To the reader: each result here is what a machine-learned model estimates the named functional would give, not a calculation or measurement. Some random noise has been added.

What does surrogate HSE give for the binding energy of the complex (> 0 is attractive) for neutral defects of interstitial C next to interstitial Fe in zinc-blende GaSb (F-43m)? 2.42 eV.
The predicted pairing energy (neutral defects, positive means attraction) for N on Te's site next to interstitial Nb in zinc-blende CdTe (F-43m), using surrogate HSE, is 3.2 eV.
Property: complex binding energy (neutral pair from neutral constituents, positive if bound); system: S on O's site next to interstitial B in rutile SnO2 (P42/mnm); surrogate HSE value: about -0.2 eV.
The table lists the surrogate r²SCAN dopant segregation energy (best interface site relative to the semiconductor interior, negative if the interface is preferred) for the Co_i defect in the interfacial region of HfGe2/Si(110) (remark: an idealized interface) as -2.15 eV.
In the surrogate r²SCAN description of one chromium atom in an interstitial position at the boundary between Ge(111) and a film of NiSi2 (remark: an idealized interface), the segregation energy (dopant energy at the best interface site minus that inside the semiconductor) is -3.69 eV.
For reference, the surrogate r²SCAN relaxed separation energy per unit area for Cd(0001) in contact with HfO2(110) (polar orthorhombic hafnia structure) across an interface containing fluorine at a coverage of 0.75 ML (remark: not checked against measurements) is about 1.82 J m⁻².
Turning to a vacancy with one Sn and two Al on neighbouring lattice sites in diamond-cubic germanium (Fd-3m, cubic), the surrogate HSE total binding energy (energy released on assembling the neutral cluster from isolated neutral defects) amounts to 1.4 eV.
Density functional theory with surrogate HSE puts the binding energy (positive if they attract) (between neutral defects) for the S_Ge-P_Si associate in zinc-blende SiGe (ordered alloy) at 1.2 eV.
For the complex formed by a Re atom occupying a Si lattice site and a H interstitial defect in zinc-blende SiGe (ordered mixed crystal), we find the surrogate HSE binding energy (positive if they attract) (between neutral defects) to be 1.99 eV.
If you need the E_b (energy released on pairing) for neutral pair from neutral constituents for a defect pair of iron at an interstitial site and sodium at an interstitial site in diamond-cubic germanium, surrogate HSE gives 1.2 eV.
If you need the bulk-to-interface segregation energy for a single antimony atom replacing Si at an interface site in the Sr5Si3/SiGe(001) stack (remark: an idealized interface), surrogate r²SCAN gives -1.4 eV.
Checked the surrogate r²SCAN segregation energy per atom (most stable interface position minus a position inside the semiconductor) for substitutional sulfur on the Si site placed at the Zr3In-on-Si(001) interface (remark: an idealized interface) and got -3.40 eV.
Next is S on the O site paired with P on the O site in C-type scandium(III) oxide, where surrogate HSE puts the binding energy E_b for neutral pair from neutral constituents (positive means attraction) at 1.00 eV.
Entry for TiAl(101)/ZrO2(210) (polar orthorhombic hafnia structure) with oxygen impurities at 1.2e15 cm⁻² between film and substrate (remark: this method failed a lab check: a work of adhesion's change between two substrates): surrogate r2SCAN+rVV10 impurity-modified work of separation = 1.3 J m⁻².
In the case of the S_Si substitutional defect at the boundary between SiGe(001) and a film of VRh3 (remark: an idealized interface), the best-site segregation energy (interface minus semiconductor interior) from surrogate r²SCAN is -2.1 eV.
This section concerns the Ga4V complex in diamond cubic Si (Fd-3m) with the nickel interstitial attached (remark: all defects neutral), whose binding energy of the added interstitial in surrogate HSE is 1.89 eV.
